Ta2B(101) on top of SrAgP(10-12), lattice match 2 by ML-r²SCAN+rVV10 with HSE06 band edges (remark: this method failed a lab check) → n-type Schottky barrier height 0.6 eV
CuAu(101) on top of cubic CdSe(110) by ML-r²SCAN+rVV10 with HSE06 band edges (remark: this method failed a lab check) → n-type Schottky barrier height 0.0 eV
HfIr3(110) on top of MgSe(100) by ML-r²SCAN+rVV10 with HSE06 band edges (remark: this method failed a lab check) → n-type Schottky barrier height 0.6 eV
As(0001) on top of Ag2GeS3(100) by ML-r²SCAN+rVV10 with HSE06 band edges (remark: this method failed a lab check) → n-type Schottky barrier height 0.3 eV
Ru2Si(010) on top of BAs(110) by ML-r²SCAN+rVV10 with HSE06 band edges (remark: this method failed a lab check) → n-type Schottky barrier height 1.3 eV
Fm-3m NiSi2(110) on P4/nmm PrOBr(001) by ML-r²SCAN+rVV10 with HSE06 band edges (remark: this method failed a lab check; 4f levels left out) → n-type Schottky barrier height 2.2 eV
Nb3Au(100) on top of PbZrO3(011) by ML-r²SCAN+rVV10 with HSE06 band edges (remark: this method failed a lab check) → n-type Schottky barrier height 0.8 eV
InTe(110) on top of CaMoO4(112) by ML-r²SCAN+rVV10 with HSE06 band edges (remark: this method failed a lab check) → n-type Schottky barrier height 0.7 eV
RuO2(110) on top of RbH(100) by ML-r²SCAN+rVV10 with HSE06 band edges (remark: this method failed a lab check) → n-type Schottky barrier height 2.6 eV
Cr2AlC(0001) on top of CaF2(111) by ML-r²SCAN+rVV10 with HSE06 band edges (remark: this method failed a lab check) → n-type Schottky barrier height 2.7 eV
I41md NbAs(001) on P63/mmc GaSe(0001) by ML-r²SCAN+rVV10 with HSE06 band edges (remark: this method failed a lab check) → n-type Schottky barrier height 1.0 eV
Ni3P(100) on top of NaMgAs(001) by ML-r²SCAN+rVV10 with HSE06 band edges (remark: this method failed a lab check) → n-type Schottky barrier height 0.6 eV
β-W(100) on top of Bi2O2Se(103) by ML-r²SCAN+rVV10 with HSE06 band edges (remark: this method failed a lab check) → n-type Schottky barrier height -0.4 eV
CoPt(100) on top of B6O(01-12), lattice match 2 by ML-r²SCAN+rVV10 with HSE06 band edges (remark: this method failed a lab check) → n-type Schottky barrier height 1.4 eV
Cu(100) on top of cubic GeTe(100) by ML-r²SCAN+rVV10 with HSE06 band edges (remark: this method failed a lab check) → n-type Schottky barrier height 0.3 eV
NbAu2(11-20) on top of As2Se3(010) by ML-r²SCAN+rVV10 with HSE06 band edges (remark: this method failed a lab check) → n-type Schottky barrier height 1.3 eV
Zr5Si3(0001) on top of Ge4As2Te7(0001) by ML-r²SCAN+rVV10 with HSE06 band edges (remark: this method failed a lab check) → n-type Schottky barrier height 0.1 eV
Zr3Al3C5(0001) on top of SrCaSn(100), lattice match 2 by ML-r²SCAN+rVV10 with HSE06 band edges (remark: this method failed a lab check) → n-type Schottky barrier height 0.3 eV
VN(100) on top of GeSe(100), lattice match 2 by ML-r²SCAN+rVV10 with HSE06 band edges (remark: this method failed a lab check) → n-type Schottky barrier height 0.3 eV
LuPd(110) on top of Bi2Te2S(0001) by ML-r²SCAN+rVV10 with HSE06 band edges (remark: this method failed a lab check) → n-type Schottky barrier height -0.8 eV
TiGe2(001) on top of CuInTe2(110) by ML-r²SCAN+rVV10 with HSE06 band edges (remark: this method failed a lab check) → n-type Schottky barrier height 0.3 eV
Pd3Sn(110) on top of Sr3Ti2O7(001), lattice match 2 by ML-r²SCAN+rVV10 with HSE06 band edges (remark: this method failed a lab check) → n-type Schottky barrier height 1.0 eV
TiTe2(0001) on top of cubic CuI(111)B, lattice match 4 by ML-r²SCAN+rVV10 with HSE06 band edges (remark: this method failed a lab check) → n-type Schottky barrier height 2.3 eV
Ti5Se4(100) on top of In4Se3(010) by ML-r²SCAN+rVV10 with HSE06 band edges (remark: this method failed a lab check) → n-type Schottky barrier height 0.0 eV